Machine-learning estimates for possibly hypothetical materials.

Copper vacancy diffusion in LiCu₂O₂ (space group I4₁/amd) (ion charge: 1, path: the easiest) was studied in ML-r2SCAN on a learned potential's paths, where its E_mig equals 0.6 eV. Within ML-DFT-r2SCAN, the (011̄) facet of C₁₃H₁₁CoNO₆ (space group P1̄) is found to have a surface energy per unit area of 0.2 J/m2. Ga₂₅Se₂₂Te₅₃ glass was studied in ML-DFT-r2SCAN (remark: a learned potential made the glass), where its static dielectric constant ε0 equals 21. V3Ni2Ga3 (space group Immm) was studied in ML-DFT-r2SCAN, where its plasma frequency equals 2.5 eV. Within ML-DFT-r2SCAN, B₁₃Co₆₇Si₁₂Te₈ glass (remark: a learned potential made the glass) is found to have a density of 7.8 g/cm^3. Within ML-DFT-PBEsol, MgCdGe (space group P6̄2m) is found to have a shear modulus of elasticity of 23 GPa. Within ML-r2SCAN+rVV10, fcc Cu(111) deposited on rhombohedral BaTiF₆(112̄0) (remark: this method failed a lab check) is found to have an interface separation energy of 0.3 J/m2. Within ML-HSE06 + SOC, the GaAsSb (Sb fraction 0.3125)–AlAsSb (Sb fraction 0.1875) heterointerface, pseudomorphic on Al₀.₄₃₇₅Ga₀.₅₆₂₅As(001) (remark: this method failed a lab check) is found to have a valence band offset Ev(GaAs₀.₆₈₇₅Sb₀.₃₁₂₅) − Ev(AlAs₀.₈₁₂₅Sb₀.₁₈₇₅) of 0.7 eV. Within ML-DFT-r2SCAN, BaHgSiSe4 (space group Ama2) is found to have a κL (avg., isotopically pure, 300 K, r2SCAN-BTE) of 0.7 W/m-K. Within ML-DFT-r2SCAN, a neutral calcium-site vacancy (V(Ca)) in CaY₂Si₂ (space group P3̄m1) (Ca-rich) is found to have a defect formation enthalpy ΔHf of 2.6 eV. Fr₂NaScF₆ (space group Fm3̄m) was studied in ML-DFT-r2SCAN, where its ε∞ (r2SCAN) equals 2.4. LaNiGa (space group C2/m) was studied in ML-DFT-r2SCAN, where its shear modulus of elasticity equals 29 GPa.